| Compound | Theory | Remark | Work of separation [J/m²] |
|---|---|---|---|
| MgAl2Se4 homobilayer | ML-r2SCAN+rVV10 | this method failed a lab check | 0.234 |
| VSe2Cl2 homobilayer | ML-r2SCAN+rVV10 | this method failed a lab check | 0.232 |
| SrHI homobilayer | ML-r2SCAN+rVV10 | this method failed a lab check | 0.251 |
| Si3Se4 homobilayer | ML-r2SCAN+rVV10 | this method failed a lab check | 0.273 |
| AlTe homobilayer | ML-r2SCAN+rVV10 | this method failed a lab check | 0.215 |
| SrBiSe2F homobilayer | ML-r2SCAN+rVV10 | this method failed a lab check | 0.332 |
| V2NiSe4 homobilayer | ML-r2SCAN+rVV10 | this method failed a lab check | 0.375 |
| BiS2 homobilayer | ML-r2SCAN+rVV10 | this method failed a lab check | 0.374 |
| KSi2H3As3 homobilayer | ML-r2SCAN+rVV10 | this method failed a lab check | 0.237 |
| bilayer Ge2BiSe2 | ML-r2SCAN+rVV10 | this method failed a lab check | 0.361 |
| VRuSe4 homobilayer | ML-r2SCAN+rVV10 | this method failed a lab check | 0.376 |
| MoCdTeO6 homobilayer | ML-r2SCAN+rVV10 | this method failed a lab check | 0.552 |
| Lu4Te3S3 homobilayer | ML-r2SCAN+rVV10 | this method failed a lab check | 0.291 |
| Nb3TeI7 homobilayer | ML-r2SCAN+rVV10 | this method failed a lab check | 0.259 |
| PtS homobilayer | ML-r2SCAN+rVV10 | this method failed a lab check | 0.544 |
| Pb5S2I6 homobilayer | ML-r2SCAN+rVV10 | this method failed a lab check | 0.220 |